Predictions of a model fitted to DFT for real and hypothetical materials (not calculations)

Calculations on Na2Co(NO3)4 (P21/c, No. 14) with ML-r2SCAN+U (remark: without LO-TO splitting) yield a maximum zone-center phonon frequency (no LO-TO splitting) of 1506 cm-1.

With ML-r2SCAN with hybrid band edges, we obtain for an a-Hf0.8Al0.2O1.38N0.35/GaAs gate stack (remark: a learned potential made the glass; this method failed a lab check) a conduction band offset (CBO, barrier for electrons) of 1.7 eV.

Calculations on SnSb8PbSe14 (P1, No. 1) with ML-r2SCAN and r2SCAN+rVV10 yield a static ε_r of 72.

With ML-r²SCAN, we obtain for AlGaSb2(001) covered by V2C an interface energy per unit area of 1.4 J m-2.

With ML-r²SCAN, we obtain for potassium lithium hafnium sulfide (K3LiHf2S6) (C2/m, No. 12) a predicted band gap E_g of 2.4 eV.

With ML-r²SCAN, we obtain for the (0001) facet of V-W-Ni compound V2WNi (P-3m1, No. 164) a γ_surf of 2.4 J m-2.

With ML-r²SCAN, we obtain for C6H12CaCoO12 (C2/c, No. 15) a shear modulus G of 13 GPa.

Calculations on the Mn-Pd-Zn compound Mn2PdZn3 (P4/mmm, No. 123) with ML-r²SCAN yield a bulk resistivity at room temperature of 16 uOhm cm.

With ML-r²SCAN, we obtain for a neutral O vacancy (VO) in Ba2SmSbO6 (P21/c, No. 14) (O-rich) a defect formation energy of 4.8 eV.

With ML-r²SCAN, we obtain for palladium copper boride (Pd2CuB) (Cmcm, No. 63) a shear modulus G of 54 GPa.

With ML-r²SCAN, we obtain for Ca3(PO4)2 (R-3m, No. 166) an effective mass of holes of 2.7 m_0.

With ML-r2SCAN+rVV10, we obtain for non-crystalline Ge39Te8S53 (at.%) (remark: a learned potential made the glass) a density ρ of 3.4 g/cm3.

Calculations on lithium barium strontium phosphide (Li4Ba2SrP4) (Immm, No. 71) with ML-HSE06 yield a predicted band gap E_g of 0.9 eV.

Calculations on Ca8Sn2Ge9O26 (P1, No. 1) with ML-HSE06 yield a predicted band gap E_g of 3.2 eV.

Calculations on SrCa3Se4 (P-3m1) with ML-r2SCAN+rVV10 yield a bulk elastic modulus of 52 GPa.

Calculations on the (010) facet of Sc6SiTe5 (C2/m, No. 12) with ML-r²SCAN yield a work function Φ of 3.4 eV.